At the ML-HSE level, the beryllium molybdate (111) surface [P2/c] (from the bulk band edges) shows an ionisation energy of 9.0 eV.

According to ML-HSE, the iron(III) tantalate (010) surface [C2/m] (from the bulk band edges) has an ionisation energy of 7.8 eV.